ML estimates for possibly hypothetical materials (not simulated directly)

[ML-r²SCAN] hexagonal AgPdCa(10-10) slab in P6_3/mmc: E_surf = 0.95 J/m^2
[ML-HSE06] monoclinic Ga12SiGe2O24(0 0 1) slab in C2/m, from the bulk band edges: E_vac − E_VBM = 9.35 eV
[ML-r²SCAN] tetragonal Ag2KNp2O7 in I4/mmm: CBM effective mass = 3.9 m_0
[ML-r²SCAN] orthorhombic Ba3Mn6B16C24 in Cmmm: estimated electronic band gap = 0.00 eV
[ML-r²SCAN with hybrid band edges] a-Be2Y2O5 on an InP substrate (remark: a learned potential made the glass; this method failed a lab check): electron barrier from InP into Be2Y2O5 = 2.94 eV
[ML-r²SCAN with hybrid band edges] a-Y0.7B0.3O1.09N0.27 on a GaSb substrate (remark: a learned potential made the glass; this method failed a lab check): electron barrier from GaSb into Y0.7B0.3O1.09N0.27 = 2.21 eV
[ML-r²SCAN] tetragonal Nb5Si2P(1 1 1) slab in I4/mcm: E_surf = 2.43 J/m^2
[ML-r²SCAN] NbGeB4Pb2O12 in C2/c: direction-averaged phonon thermal conductivity of the isotopically pure crystal at 300 K from the Boltzmann transport equation with r2SCAN = 1.68 W m⁻¹ K⁻¹